Estimated by a model fitted to DFT

| formula | space group | system | functional | remark | result |
|---|---|---|---|---|---|
| beta-Ga2O3 | - | Ca_Ga-Cr_i complex | ML-HSE06 | - | binding energy (positive if they attract) (Ca_Ga(-1) + Cr_i(+1) → Ca_Ga–Cr_i(0)) 0.61 eV |
| zinc-blende ZnTe | - | N_int carrying total charge -2 | surrogate HSE06 | - | kinetic barrier to long-range diffusion 1.32 eV |
| 4H-SiC | - | complex of one B atom in place of a host Si atom and the Pd_Si substitutional defect at nearest-neighbour separation | ML-estimated HSE06 | - | energy lowering upon pairing, B_Si(-1) + Pd_Si(0) → B_Si–Pd_Si(-1) 0.23 eV |
| bixbyite In2O3 | Ia-3 | O atom at an interstitial site beside La replacing an In atom | ML-estimated HSE06 | shallow levels aren't counted | transition level above valence band (0/-2) 2.41 eV |
| diamond cubic Si | - | nearest-neighbour pair of the B-on-Si substitution and Pd occupying one Si site | ML-HSE06 | - | fixed-charge binding energy (q = +1) 0.71 eV |
| alpha-quartz SiO2 | P3221 | Ag in place of one Si atom next to an Al_Si substitution | ML-estimated HSE06 | shallow levels aren't counted | ε(-1/-2) above the valence band maximum 2.73 eV |
| monoclinic HfO2 | - | N_O-Se_O pair | ML-predicted HSE06 | shallow levels aren't counted | ε(+3/+1) above the valence band maximum 1.76 eV |
| ZnO | P63mc | Si_O-V_O pair in the +2 charge state, wurtzite | ML-estimated HSE06 | - | energy barrier for diffusion (excluding formation) 1.88 eV |
| monoclinic ZrO2 | - | Cl_i-Cr_i complex | ML-estimated HSE06 | shallow levels aren't counted | thermodynamic charge transition level (+4/+3) from the valence band 1.6 eV |
| β-Si3N4 | P63/m | C on Si's site next to Ga on Si's site | ML-estimated HSE06 | shallow levels aren't counted | -1/-3 charge-state transition energy above the VBM 4.68 eV |
| wurtzite AlN | - | diffusing Hf interstitials in the +2 charge state | ML-estimated HSE06 | - | activation energy for migration 1.96 eV |
| HfZrO4 | Pc | complex of P substituting for Zr and W in place of one Zr atom, an ordered alloy | surrogate HSE06 | shallow levels aren't counted | transition level below conduction band (-3/-4) 0.49 eV |
| bulk 2H-WS2 | - | substitutional N on the S sublattice next to a Sc_W substitution | surrogate HSE06 | - | reaction energy gain for N_S(-1) + Sc_W(-1) → N_S–Sc_W(-2) -0.15 eV |
| rutile SnO2 | - | nearest-neighbor pair of an O_Sn substitution and a Li_Sn substitution | surrogate HSE06 | - | pair binding energy at total charge +1 2.36 eV |
| In0.5Ga0.5As, with In and Ga in alternate (001) planes (the real alloy is mostly random) | - | complex of calcium on the gallium site and a copper atom occupying an indium site | ML-estimated HSE06 | shallow levels aren't counted | location of ε(-1/-2) above the valence band edge 0.37 eV |
| GeO2 | P42/mnm | vacancy-assisted Cd on Ge sites (with V_Ge) in charge state -6, rutile | surrogate HSE06 | - | migration barrier 2.46 eV |
| α-Al2O3 | - | Cl on O's site next to interstitial Fe | ML-predicted HSE06 | shallow levels aren't counted | position of the +2/+1 level above the VBM 4.4 eV |
| wurtzite GaN | - | nearest-neighbor pair of a Na interstitial and P on the N site | ML-HSE06 | - | binding energy for E_F pinned at the valence band's top 0.06 eV |
| anatase TiO2 | - | Cl_O-Lu_Ti pair | surrogate HSE06 | - | binding energy with pair and constituents neutral 2.82 eV |
| zinc-blende SiGe | - | nearest-neighbor pair of a La atom occupying a Si site and Ga replacing a Ge atom, an ordered alloy | estimated HSE06 | shallow levels aren't counted | thermodynamic +1/0 level above the valence band 0.09 eV |
| crystalline InGaZnO4, with Ga and Zn ordered in rows | - | W occupying one Ga site next to Nb at a site normally held by Ga | ML-predicted HSE06 | - | defect-pair binding energy for Nb_Ga(+2) + W_Ga(+2) → Nb_Ga–W_Ga(+4) -1.01 eV |
| h-BN | P63/mmc | Ca_B-Ta_B pair | ML-estimated HSE06 | - | binding energy with the Fermi level at the conduction band's bottom 0.2 eV |
| hexagonal La2O3 | P-3m1 | complex of As replacing a La atom and Sc at a La site | ML-estimated HSE06 | - | binding energy (positive if they attract) (As_La(-2) + Sc_La(0) → As_La–Sc_La(-2)) 0.29 eV |
| zinc-blende ZnSe | - | +2 state of Mn interstitial | ML-HSE06 | - | hopping barrier for long-range diffusion 0.64 eV |